Properties predicted by machine learning (not simulated directly)

ML-r²SCAN+U+rVV10 and HSE06 run on PO(SO4) (#85) finished: static k value = 6.03
ML-r2SCAN run on manganese hafnium sulfide Mn2HfS4 (#91) finished: hole mass = 1.30 mₑ
ML-r²SCAN with HSE06 band edges run on Sr2YSbO6 (#14), substitutional Ti on the Y site (remark: further charges may be stable) finished: trap level Et − Ev (−/0) = 5.17 eV
ML-r2SCAN run on Ca4MnN4 (P-1) finished: hole mass = 3.15 mₑ
ML-r2SCAN run on cobalt indium boride Co2InB (#164) finished: heat of formation = -0.01 eV per atom
ML-r2SCAN run on NaLuAl2W2O11 (P2/c) finished: K0 = 160 GPa
ML-r²SCAN+U run on lead cadmium cobalt oxide PbCdCoO4 (#74), at a temperature of 300 K finished: lattice thermal conductivity without isotope scattering = 7.4 W/(m·K)
ML-HSE06+SOC run on In0.25Ga0.75As0.75Sb0.25/InAlAs (37.5% In) heterojunction on a (110) InAs substrate (remark: this method failed a lab check) finished: band offset CBM(second layer) − CBM(first layer) = 0.50 eV
ML-HSE06+SOC run on In0.5Al0.0625Ga0.4375P/germanium heterojunction on a (001) InP substrate (remark: this method failed a lab check) finished: band offset CBM(second layer) − CBM(first layer) = -0.41 eV
ML-r²SCAN, quasi-harmonic to first order run on Y6Th3Al2HC4 (#83) finished: αV/3 at 300 K (r2SCAN) = 8.1 ppm/K
ML-r²SCAN+rVV10 run on P-3m1 magnesium chloride (0001)/R-3m RbLaO2(10-14) interface (remark: this method failed a lab check) finished: interfacial work of separation = 0.20 J m-2
ML-vdW-DF-cx run on hafnium molybdenum oxide HfMoO4 (#12) finished: heat of formation = -2.74 eV per atom